About these data: all values are estimated by a machine-learned model of the named method and are neither calculated nor measured. Some random noise has been added.

For a layer of In(101) on a substrate of ZnO(11-20) (wurtzite structure) with 3.4 atoms/nm² of Cl sandwiched between them (remark: this method failed a lab check: a work of adhesion's change between two substrates), the relaxed work of separation (cost per unit area of detaching the film, with the impurity on the more favourable face) expected from ML-predicted r2SCAN+rVV10 is 1.04 J/m2.
Our ML-predicted r2SCAN+rVV10 estimate of the work of separation after relaxation for the Ir(111)-on-wolframite-type MgWO4(010) interface carrying N at a coverage of 0.15 ML (remark: this method failed a lab check: a work of adhesion's change between two substrates) is 0.7 J/m².
In ML-predicted r2SCAN, the work of separation associated with the Pd(111)-on-Mo2C(101) (ζ-Fe2N structure) interface carrying B at a coverage of 0.14 ML (remark: not checked against measurements) is about 3.8 J/m².
Entry for the CoAl(110)/B-ended ScB2(0001) (aluminium diboride structure) interface after the addition of 1.4e15 B atoms per square centimetre (remark: this method has passed no lab check, and failed one on pairs that react): ML-predicted r2SCAN+rVV10 relaxed work of separation (impurity left on the energetically preferred surface) = 3.34 J/m².
Note that the ML-predicted r2SCAN relaxed work of separation for Cr(110) on B-ended ScB2(11-21) (aluminium diboride structure) with N at a coverage of 0.64 ML trapped beneath the film (remark: not checked against measurements) is about 3.5 J/m2.
